{"formula": "cubic Fe-Ir compound FeIr3", "sg": "Pm-3m", "case": "single Fe ↔ Ir site swap, charge: 0", "xc": "ML-r2SCAN", "energy to exchange two nearby atoms [eV]": 0.2}
{"formula": "(001) tetragonal NiPO4F surface", "sg": "P4/n", "xc": "ML-r2SCAN", "surface energy [J/m²]": 0.4}
{"formula": "orthorhombic titanium manganese vanadium oxide (Ti4MnV3O12)", "sg": "Pca2_1", "xc": "ML-r2SCAN+U+rVV10", "estimated band gap [eV]": 0.7}
{"formula": "Hf2Hg2B3", "sg": "P-3m1", "case": "(0001) surface", "xc": "ML-r2SCAN", "work function [eV]": 4.5}
{"formula": "Bi12HfO20", "sg": "I23", "case": "(110) surface, from the bulk band edges", "xc": "ML-HSE06", "ionization potential [eV]": 6.0}
{"formula": "hexagonal Zr-Fe-Sn compound Zr3Fe4Sn2", "sg": "P-62m", "xc": "ML-r2SCAN", "plasma frequency [eV]": 2.3}
{"formula": "hexagonal terbium magnesium aluminum oxide (Tb3MgAlO7)", "sg": "P6_3", "xc": "ML-r2SCAN+U", "bulk modulus [GPa]": 143}
{"formula": "(001) tetragonal Rh-Be compound RhBe2 surface", "sg": "I4/mmm", "xc": "ML-r2SCAN", "surface energy [J/m²]": 1.6}
{"formula": "tetragonal lead titanium oxide (PbTiO4)", "sg": "P4/nbm", "case": "point defect Cu_{i}", "xc": "an ML model of the study of a defect (r2SCAN, against HSE06's band edges, with one trapped carrier's self-interaction removed)", "remark": "further charges may be stable", "defect's formation energy in mid-gap, under the growth that favours it [eV]": 0.4}
{"formula": "Sm5Po8", "sg": "C2/m", "case": "(11-1) surface", "xc": "ML-r2SCAN", "adsorption energy of H by r2SCAN [eV]": 0.0}
{"formula": "crystalline Co3BiN4 deposited on a-HfO2, with 4.5 O/nm² at the interface", "xc": "ML-r2SCAN", "remark": "a learned potential made the glass; this method failed a lab check", "effective work function [eV]": 4.9}
{"formula": "Be on Ga2AsSb(001)", "xc": "ML-r2SCAN", "interface energy [J/m²]": 1.5}
{"formula": "trigonal La11Hg7Te4As3Ir5", "sg": "P-3m1", "xc": "ML-r2SCAN", "bulk modulus [GPa]": 68}
{"formula": "hexagonal MoSe2(0001)/cubic Rb2S(110) interface", "xc": "ML-r2SCAN+rVV10 with HSE06 band edges", "valence offset (film less substrate) [eV]": -0.3}
{"formula": "hcp Os(10-11)/tetragonal NbAs(101) interface", "xc": "ML-r2SCAN+rVV10", "remark": "this method failed a lab check", "work of separation [J/m²]": 4.2}
{"formula": "cubic LuRh2(110)/monoclinic Ga2S3(010) Schottky contact", "xc": "ML-r2SCAN+rVV10 with HSE06 band edges", "remark": "this method failed a lab check", "electron barrier [eV]": 1.2}